Estimates for ideal, clean interfaces

According to estimated r²SCAN+rVV10, Rb2Se(110) (Fm-3m) deposited on CdTe(110) (F-43m) has a work of separation per unit area of 0.5 J/m^2.